Crystal	Space group	System	Theory	Λ_median of heat-carrying phonons [nm]
YTaNb2O6	#38	at 300 kelvin	ML-r2SCAN+U	87
Sr2Dy2O2Te3	#12	at 300 kelvin	ML-r2SCAN+rVV10	16.8
Na2SrSiO4	#185	at 300 kelvin	ML-r2SCAN	10.0
MgScCrO4	#74	at 300 kelvin	ML-r2SCAN+U	170
AgInSiSe4	#82	at 300 kelvin	ML-r2SCAN+rVV10	60
Ba2AlGaGe2H2	#1	at 300 kelvin	ML-r2SCAN	50
Be30VGaO32	#1	at 300 kelvin	ML-r2SCAN	114
Ba4Al6O12Te	#217	at 300 kelvin	ML-r2SCAN	4.2